## Au$_{14}$Ni$_{15}$HfH$_{16}$ (space group No. 75)
ML-HSE06 results
predicted band gap: 0.0 eV

## CuSbAc$_{2}$ (space group No. 115)
ML-HSE06 results
predicted band gap: 0.0 eV

## CuY$_{4}$TeSe$_{2}$ (space group No. 10)
ML-HSE06 results
predicted band gap: 0.0 eV

## CsCu2NbTe4 (space group Pna21)
ML-HSE06 results
predicted band gap: 1.6 eV

## Os$_{2}$MnO$_{6}$ (space group No. 12)
ML-HSE06 results
predicted band gap: 0.3 eV

## AgTlS (space group Pnma)
ML-HSE06 results
predicted band gap: 1.2 eV

## SbO$_{4}$ (space group No. 217)
ML-HSE06 results
predicted band gap: 3.2 eV

## MoS$_{2}$O$_{8}$ (space group No. 2)
ML-HSE06 results
predicted band gap: 1.8 eV

## Ag$_{3}$Cl$_{3}$F (space group No. 63)
ML-HSE06 results
predicted band gap: 0.0 eV

## LuBa$_{15}$O$_{4}$F$_{24}$ (space group No. 8)
ML-PBE0 results
predicted band gap: 1.8 eV

## K2PaI2Br4 (space group C2/m)
ML-DD-RSH-CAM with spin-orbit coupling results
predicted band gap: 4.7 eV

## V$_{7}$Ti$_{9}$P$_{9}$S$_{4}$ (space group No. 176)
ML-HSE06 results
predicted band gap: 0.0 eV